Learned estimates of DFT results for materials that may not exist (not first-principles results).

Calculations on Ni migration by the vacancy mechanism in Ni2Zr7O16 (space group R-3) (charge: 2, path: the easiest) with ML-HSE06 on a learned potential's paths yield a migration barrier of 2.06 eV.